| Formula | Space group | System | Functional | Remark | Acceptor ionization energy (−/0) [eV] |
|---|---|---|---|---|---|
| molybdenum disulphide | P6_3/mmc | substitutional Pd impurity at the Mo site | ML-r2SCAN+rVV10 with HSE06 band edges | further charges may be stable | 0.64 |